compound	space group	case	method	remark	result
Tl₆PbF₈	R3̄, No. 148	-	ML-r²SCAN with spin–orbit coupling	-	spin-splitting coefficient α_CB 0.0000 eV Å
Li₃Mg₂SbS₆	C2/m, No. 12	-	ML-r2SCAN	-	mean atomic volume 17.7 Å³/atom
Na2ZnCrF7	Imma	-	ML-HSE06	-	total magnetic moment per atom 0.281 μB/atom
LaHo₂Sc₂B₁₂Ru₈	P2/m, No. 10	-	ML-r2SCAN	-	worst-axis ρ_0λ 62 ×10⁻¹⁶ Ω m²
O₃ZnAs₄	Immm, No. 71	-	ML-r²SCAN+rVV10	-	bulk modulus of elasticity 42 GPa
a-SiLuZrOx (Si:Lu:Zr = 43:30:27)	-	-	ML-r²SCAN+rVV10	a learned potential made the glass	cation coordination number (mean) 5.26
HfGe(AsO4)2	C2/m	-	ML-r2SCAN	-	glass limit of κ_lat 1.09 W m-1 K-1
Sr₂Pd₃O₈	C2/m, No. 12	-	ML-r2SCAN	-	constant-volume specific heat capacity at 298 K 0.395 J/g·K
AgNbTe₄	C2/m, No. 12	-	ML-r²SCAN+rVV10	-	interconnect figure of merit ρλ 54.9 ×10⁻¹⁶ Ω m²
BiIr(BO₃)₂	R3̄, No. 148	-	ML-r2SCAN	-	m_h* (∥ c) 2.13 m_0
Y3Ta2N6	I4/mmm	(001) surface	ML-r2SCAN	-	mean tensile surface stress (τ_11 + τ_22)/2 1.33 N/m
Zn(BF₄)₂	P4₂/m, No. 84	-	ML-r²SCAN shifted to the HSE06 gap	-	direct absorption onset at α = 10 μm⁻¹ 10.11 eV